Estimates, from a fitted model

For each compound: ML-estimated highest optical phonon frequency [cm⁻¹]; ML-estimated ΔH_f [eV/atom]
CsBrO2, 745 -0.84
Li3KCr2O8, 971 -2.09
MgS3O10, 1373 -1.71
K3Sb2I9, 174 -0.88
V2.69Fe0.31N, 630 -0.74
CaH2SeO5, 2181 -1.63
P6Cl4O2, 930 -0.74
Ca2PdC2, 1433 -0.36
Rb2HWCl7, 900 -1.47
BiAl3Ga4O12, 847 -2.51
Ag3SbSe3, 216 -0.18
Ca2MgCl2O2, 559 -3.04
Rb2Pd3O4, 651 -1.00
Sr4Pb2C17N16, 2309 -0.05
Ag2Cu(MoSe4)2, 341 -0.33
F2, 1108 -0.22
Sr5La8Zn4O21, 621 -3.19
Co3Mn5Nd6O26S2, 936 -2.60
SmBN2, 1526 -1.47
NdSc3(BO3)4, 1340 -3.37
HoAsO3, 756 -2.74
PrCoBi2O6, 664 -1.91
LiSeOB, 1573 -1.66
AgSbF4, 509 -1.97
Yb2Ni3Ge5, 276 -0.60
Li2Zn(WS4)2, 518 -0.82
LiLaSe2, 259 -1.95
MnBa2MoS6, 459 -1.48
Ba3CuPbO6, 573 -2.12
hexagonal MgSi6 (P6_3/mmc), 484 -0.01
Ga3P2N, 554 -0.49
lanthanum orthoantimonate, 752 -2.67